Ni(111) on SrO(110) (rock salt structure) by ML-r²SCAN+rVV10 with HSE06 band edges → n-type Schottky barrier 1.85 eV
hexagonal AlSr₃N₃ in P6₃/m, hexagonal, (0001) slab, from the bulk band edges by ML-r2SCAN → valence band maximum below the vacuum level 3.43 eV
In₀.₁₈₇₅Al₀.₆₈₇₅Ga₀.₁₂₅As₀.₅Sb₀.₅/In₀.₈₁₂₅Al₀.₀₆₂₅Ga₀.₁₂₅As, coherently strained to (001)-oriented InAs by ML-HSE06 with spin–orbit coupling (remark: this method failed a lab check) → VBO (In₀.₁₈₇₅Al₀.₆₈₇₅Ga₀.₁₂₅As₀.₅Sb₀.₅ relative to In₀.₈₁₂₅Al₀.₀₆₂₅Ga₀.₁₂₅As) 0.10 eV
R-3 In₆WO₁₂(12-3-1) on top of R-3c gallium oxide (01-12) by ML-r²SCAN+rVV10 (remark: this method failed a lab check) → W_sep 1.78 J m-2
rhombohedral TiMgO₃ in R-3, rhombohedral, aluminum atom occupying a titanium lattice site (AlTi) by ML-r²SCAN with HSE06 band edges (remark: further charges may be stable) → (0/1−) CTL above the VBM 1.33 eV
CaTeS3 in Pna21 by ML-r²SCAN and r²SCAN+rVV10 → static εr 14.6
tetragonal Al₄GaCuSe₈ in P-42m, tetragonal by ML-r2SCAN → isotope-pure κph at T = 300 K, averaged over directions (BTE, r2SCAN) 6.3 W/mK
orthorhombic Ca₂PbO₄ in Pmmn, orthorhombic by ML-r²SCAN+U and HSE06 → electronic part of the relative permittivity (εel) 3.87